{"compound": "F-43m GaP(110) on Fd-3m C(100)", "method": "ML-r²SCAN+rVV10", "interface dipole [eV]": -1.5}
{"compound": "silver hexafluorotantalate (001) (P42/mcm)/indium oxide (100) (Ia-3) interface", "method": "ML-r²SCAN+rVV10", "interface dipole [eV]": 0.3}
{"compound": "Al5C3N(0001) (P63/mmc)/hafnium oxide (001) (Pbca) interface", "method": "ML-r²SCAN+rVV10", "interface dipole [eV]": -0.9}
{"compound": "AlGaN2(100) (Pmc21) [wurtzite (11-20)]/zinc selenide (100) (F-43m) interface", "method": "ML-r²SCAN+rVV10", "interface dipole [eV]": 0.0}